Surrogate-model predictions for materials that may not exist (not simulated directly)

Within ML-r²SCAN+rVV10 with HSE06 band edges, the F-43m BeS(110)/Fd-3m Ca2Ta2O7(110) interface is found to have a VBM of the film relative to the substrate of 0.11 eV. Within ML-r²SCAN+rVV10 with HSE06 band edges, interstitial Sb in K3BSb2 (space group C2/c) (remark: further charges may be stable) is found to have an acceptor ionization energy (0/−) of 0.90 eV. amorphous Ti–N–H (59 at.% Ti, 18 at.% N and 23 at.% H, 1.956 g/cm3) was studied in ML-r2SCAN (remark: a learned potential made the glass), where its εs equals 15.5. Within ML-r2SCAN, the neutral La vacancy (V_La) in orthorhombic SrLa2Os3Si9 (space group Fmm2) (in the lanthanum-rich limit) is found to have a formation energy E_f of 5.36 eV. amorphous B76Y24 oxynitride with 48% N was studied in ML-r²SCAN with HSE06's shift (remark: a learned potential made the glass; this method failed a lab check), where its predicted optical gap E_opt from Tauc extrapolation equals 4.53 eV. tetragonal Zr6GeCu (space group P4/mmm) was studied in ML-r2SCAN, where its ΔHf equals -0.21 eV per atom. Zr7B8N3 (space group P-3m1) was studied in ML-r2SCAN, where its predicted bandgap equals 0.00 eV. Within ML-r2SCAN, trigonal SrPdTeO6(11-20) surface (space group P312) (from the bulk band edges) is found to have an ionization potential (IP) of 7.37 eV.